# Estimates from a network trained on simulations for real and hypothetical materials (not simulated directly)

ML-r2SCAN+U and HSE06 run on hexagonal GeTc2O6 (No. 191) finished: static dielectric constant ε_0 = 16.5
ML-r2SCAN and r2SCAN+rVV10 run on C5H11NO2 (P63) finished: static dielectric constant ε_0 = 3.62
ML-r2SCAN+U+rVV10 and HSE06 run on rhombohedral potassium calcium titanium chloride (KCaTiCl6) (No. 167) finished: static dielectric constant ε_0 = 5.92
ML-r²SCAN run on triclinic Ba3SrCa8As4N4 (No. 1) finished: static dielectric constant ε_0 = 25.9
ML-r2SCAN+U and HSE06 run on Nd2Cd(SO4)2(TeO3)2 (P-1) finished: static dielectric constant ε_0 = 9.8
ML-r²SCAN run on rhombohedral Bi3O3(AsO4) (No. 160) finished: static dielectric constant ε_0 = 25.5
ML-r²SCAN run on trigonal SnGeSiO6 (No. 149) finished: static dielectric constant ε_0 = 11.9
ML-r²SCAN run on tetragonal barium hafnium oxide (Ba3Hf2O7) (No. 139) finished: static dielectric constant ε_0 = 30.2
ML-r2SCAN and HSE06 run on monoclinic silver copper vanadium oxide (AgCuVO4) (No. 14) finished: static dielectric constant ε_0 = 11.0
ML-r2SCANh run on triclinic Nb2TeSe3I4 (No. 1) finished: static dielectric constant ε_0 = 8.1
ML-r2SCANh run on monoclinic lead protactinium oxide (Pb2Pa2O7) (No. 9) finished: static dielectric constant ε_0 = 40.3
ML-r²SCAN run on triclinic strontium molybdenum nitride (Sr5Mo2N7) (No. 2) finished: static dielectric constant ε_0 = 14.3
ML-r²SCAN run on orthorhombic B4PF9 (No. 62) finished: static dielectric constant ε_0 = 3.62
ML-r2SCAN+U and HSE06 run on triclinic CoSeO4·5H2O (No. 2) finished: static dielectric constant ε_0 = 5.25
ML-r2SCAN and r2SCAN+rVV10 run on KBe4As3 (Fm-3m) finished: static dielectric constant ε_0 = 14.6
ML-r2SCAN+rVV10 and HSE06 run on MnCe2O6 (P-31m) finished: static dielectric constant ε_0 = 30.2
ML-r2SCAN+U and PBEsol+U run on trigonal C7H13ClN2O (No. 143) finished: static dielectric constant ε_0 = 4.07
ML-r²SCAN run on monoclinic KLa(NH2)4 (No. 15) finished: static dielectric constant ε_0 = 8.7
ML-r²SCAN run on tetragonal Na2Sr(O2)2 (No. 122) finished: static dielectric constant ε_0 = 9.0
ML-r²SCAN run on trigonal rubidium platinum carbide (Rb2PtC2) (No. 164) finished: static dielectric constant ε_0 = 11.5
ML-HSEsol run on Am2Zr3Cu2O10 (Ama2) finished: static dielectric constant ε_0 = 21.3
ML-r2SCAN+U and HSE06 run on cubic K6Sr2Fe3I2O7 (No. 198) finished: static dielectric constant ε_0 = 9.4
ML-r2SCAN0 run on monoclinic strontium titanium oxide (Sr2Ti3O8) (No. 12) finished: static dielectric constant ε_0 = 45.5
ML-r2SCANh run on orthorhombic Sr2GeO3 (No. 62) finished: static dielectric constant ε_0 = 11.1
ML-r²SCAN run on monoclinic Cu2ZnSiTeSe3 (No. 8) finished: static dielectric constant ε_0 = 11.3
ML-r²SCAN run on tetragonal silver rhenium oxide (AgReO4) (No. 88) finished: static dielectric constant ε_0 = 8.6
ML-r²SCAN run on Rb2MgH4 (I4/mmm) finished: static dielectric constant ε_0 = 7.4
ML-r2SCANh run on trigonal barium scandium oxide (Ba4Sc2O9) (No. 165) finished: static dielectric constant ε_0 = 20.5
ML-r2SCAN+U and HSE06 run on monoclinic CrH2CPO6 (No. 12) finished: static dielectric constant ε_0 = 5.14
ML-HSEsol run on monoclinic mercury barium telluride (HgBa3Te4) (No. 5) finished: static dielectric constant ε_0 = 14.8
ML-r²SCAN run on monoclinic rubidium potassium molybdenum oxide (RbKMoO4) (No. 5) finished: static dielectric constant ε_0 = 6.36
ML-r2SCAN+U+rVV10 and HSE06 run on hexagonal cesium nickel chloride (CsNiCl3) (No. 194) finished: static dielectric constant ε_0 = 5.92